Surrogate-model predictions for real and hypothetical materials (not simulated directly).

Q: What does ML-DFT (r2SCAN) give for SrPd3Sb (space group Imma)?
A: The interband contribution to ε<sub>2</sub> at 1 eV is 21.8.

Q: What does ML-DFT (r2SCAN) give for Ni<sub>2</sub>SiSb (space group P-6m2)?
A: The interband contribution to ε<sub>2</sub> at 1 eV is 22.1.

Task: estimate the ML-DFT (r2SCAN) result for Sr2Pt4Ge3Sb (space group P-4m2).
Answer: interband contribution to ε<sub>2</sub> at 1 eV 33.7

Task: estimate the ML-DFT (r2SCAN) result for Mg<sub>5</sub>Ir<sub>4</sub>In intermetallic (space group P4/mmm).
Answer: interband contribution to ε<sub>2</sub> at 1 eV 29.4